This document contains no calculations or measurements, only machine-learned estimates of what each named method would give. Some random noise has been added.

The ML-estimated HSE06 prediction for the complex binding energy (sum of the two neutral formation energies minus that of the neutral pair) of a single Br atom replacing Si in the first coordination shell of a single Ag atom replacing Si in SiGe, ordered as zinc blende (the real alloy is random) is 1.4 eV.
Property: neutral-pair binding energy (positive when the pair is more stable than its separate neutral parts); system: Ca on the Si sublattice and Sn at a site normally held by Si side by side in silicon; ML-estimated HSE06 value: about 0.6 eV.
Estimated full dissociation energy (cost of separating the cluster into a vacancy and individual dopants, all neutral) for a single AsTe3V defect in Ge (ML-estimated HSE06): 8.6 eV.
Next is Se substituting for Ge immediately neighbouring Mg substituting for Ge in SiGe, ordered as zinc blende (the real alloy is random), where ML-estimated HSE06 puts the pairing energy (isolated neutral defects minus neutral pair, positive if bound) at 1.6 eV.
Result for an interstitial F atom held at a vacant site bordered by two Te in substitutional positions in germanium (remark: all defects neutral), ML-estimated HSE06 level, stepwise interstitial binding energy: about 1.6 eV.
Density functional theory with ML-estimated HSE06 puts the incremental binding energy (separate cluster and interstitial minus the combined complex, all neutral) for an extra W atom between lattice sites added to a vacancy decorated with two Be on adjacent substitutional sites in germanium at 2.6 eV.
The ML-estimated HSE06 number for the pairwise binding energy of Bi substituting for Si adjacent to Al occupying one Ge site in SiGe (F-43m) (remark: all defects neutral) is 1.5 eV.
Property: binding energy (neutral pair relative to its separate neutral parts, positive if bound); system: Ti on the Ge sublattice and the Mn_Ge substitutional defect side by side in germanium; ML-estimated HSE06 value: 1.1 eV.
As for a single N interstitial paired with Ni substituting for Ge at nearest-neighbour distance in germanium, the pair dissociation energy (energy needed to split the neutral pair into isolated neutral defects) with ML-estimated HSE06 comes out at 1.00 eV.
Note that the ML-estimated HSE06 neutral-state binding energy for Na on the Si sublattice in the first coordination shell of Sc on the Si sublattice in Si (Fd-3m) is about 2.8 eV.
ML-estimated HSE06 puts the binding energy (drop in energy from two distant neutral defects to one neutral pair) for germanium containing substitutional Be and interstitial vanadium as nearest neighbours at about 1.88 eV.
For the pair stabilization energy (energy saved by combining two neutral defects into a neutral complex) of Al occupying one Si site and Nb on a host lattice site in adjacent positions in the silicon lattice, ML-estimated HSE06 yields about 0.96 eV.
In the case of the Au_i defect added to the vacancy-dopant cluster Sn2V in Si (Fd-3m), the capture energy (drop in energy on adding one neutral interstitial to the neutral cluster) from ML-estimated HSE06 is 4.59 eV.
